Surrogate-model predictions

- V₂AlC(0001)/SrAgP(101̄2) stack: ML-predicted r²SCAN+rVV10 (remark: this method failed a lab check: work of separation) work per unit area to separate the interface into two free surfaces 2.57 J/m^2
- zircon-type ZrSiO₄(100) with a Ca(111) overlayer: ML-predicted r²SCAN+rVV10 (remark: this method failed a lab check: a work of adhesion's change between two substrates) reversible work per unit area to separate the interface into two free surfaces 1.47 J/m^2
- Au(111)/monoclinic BiVO₄(110) stack: ML-predicted r²SCAN+rVV10 (remark: this method failed a lab check: work of separation) work per unit area to separate the interface into two free surfaces 0.59 J/m^2
- Ga₂O₃(112̄0) (corundum type) with a Ce(111) overlayer: ML-predicted r²SCAN+rVV10 (remark: this method failed a lab check: a work of adhesion's change between two substrates) reversible work per unit area to separate the interface into two free surfaces 2.75 J/m^2
- YbPd(111)/YZn(111) stack: ML-predicted r²SCAN+rVV10 work per unit area to separate the interface into two free surfaces 3.54 J/m^2
- LaBi(100)/ZrRu(100) stack: ML-predicted r²SCAN+rVV10 work per unit area to separate the interface into two free surfaces 3.14 J/m^2
- PtSb(101̄1)/K₂PdCl₆(110) stack: ML-predicted r²SCAN+rVV10 (remark: this method failed a lab check: work of separation) work per unit area to separate the interface into two free surfaces 0.93 J/m^2
- Pnma SrRuO3(010) on Pm-3m ScPt3(100): ML-predicted r²SCAN+rVV10 work per unit area to separate the interface into two free surfaces 4.06 J/m^2
- LaSn₃(111)/BAs(111)A stack: ML-predicted r²SCAN+rVV10 (remark: this method failed a lab check: work of separation) work per unit area to separate the interface into two free surfaces 2.02 J/m^2
- Nb-ended 211 MAX-type Nb₂AlC(0001) with a Ru(0001) overlayer: ML-predicted r²SCAN+rVV10 (remark: this method has passed no lab check, and failed one on pairs that react) reversible work per unit area to separate the interface into two free surfaces 5.87 J/m^2
- Pa-3 PdAs2(100) on Fm-3m Co2MnGa(100): ML-predicted r²SCAN+rVV10 work per unit area to separate the interface into two free surfaces 2.92 J/m^2
- YbHg(110)/Nb(110) stack: ML-predicted r²SCAN+rVV10 work per unit area to separate the interface into two free surfaces 2.5 J/m^2